Neural-network predictions for materials that may not exist (not simulated directly).

We ran ML-r²SCAN+D4 on NbAs2O5Cl (P-1) and found that its K$_{0}$ is 29.5 GPa.